Task: estimate the ML-HSE06 result for rhombohedral GaAsO3 in R-3.
Answer: estimated band gap 5.03 eV

Q: What does ML-r2SCAN+rVV10 give for amorphous Al77Sr23 oxide (remark: a learned potential made the glass)?
A: The formation energy per atom is -3.27 eV atom⁻¹.

Q: What does ML-HSE06 give for BeSnAs2 in I-42d (remark: without LO-TO splitting)?
A: The top zone-centre optical mode is 541 cm⁻¹.

Q: What does ML-r2SCAN+rVV10 give for P4/mmm TaRu(110) on Pm-3m BaZrO3(100) (remark: this method failed a lab check)?
A: The work of separation is 2.34 J/m2.

Q: What does ML-r2SCAN+U give for Ca2(O2)Cl3 in C2/m?
A: The mh is 12.6 m₀.

Q: What does ML-r2SCAN+rVV10 give for the (10-11) trigonal Lu3BiSe2 surface in P-3m1?
A: The E_surf is 0.85 J/m2.

Task: estimate the ML-HSE06 result for the Cu(Al) defect in tetragonal CuAl3As2Se2 in P-4m2 (remark: further charges may be stable).
Answer: E(0/-) - E_VBM 0.24 eV

Task: estimate the ML-r2SCAN result for W3La on amorphous SiO2 (remark: a learned potential made the glass; this method failed a lab check).
Answer: effective work function of the metal on the dielectric 3.24 eV

Q: What does ML-r2SCAN give for the (10-14) surface of Si3B2N6 in R-3c?
A: The E_surf is 1.49 J/m2.

Task: estimate the ML-r2SCAN result for monoclinic Ga2Ge2O7 in P21/c.
Answer: optical dielectric constant calculated with r2SCAN 3.37

Task: estimate the ML-r2SCAN result for Pd2FeHg2 in Cmmm.
Answer: enthalpy of formation -0.06 eV atom⁻¹

Q: What does ML-HSE06 + spin-orbit coupling give for In0.625Al0.0625Ga0.3125As/AlSb on GaSb(110) (remark: this method failed a lab check)?
A: The VBM of the first layer relative to the second layer is -0.17 eV.

Q: What does ML-r2SCAN+rVV10 give for amorphous Si85La11Al4 oxide (remark: a learned potential made the glass)?
A: The formation energy per atom is -3.07 eV atom⁻¹.

Q: What does an ML model of a dielectric-dependent hybrid + spin-orbit coupling give for β-Al0.75Ga1.25O3/β-Al1.25Ga0.75O3 on β-Al0.25In0.25Ga1.5O3(010) (remark: this method failed a lab check)?
A: The VBM of the first layer relative to the second layer is 0.10 eV.

Task: estimate the ML-r2SCAN+rVV10 result for tetragonal RaLa2ZnS5 in I4/mcm.
Answer: mh 0.88 m₀

Q: What does ML-r2SCAN give for the amorphous SiO2/HfO2 interface modified by an oxide layer of 50 at.% Nb and 50 at.% Ti on a cation basis (remark: a learned potential made the glass; this method failed a lab check; the HfO2 is largely crystalline)?
A: The Vth change is -0.164 V.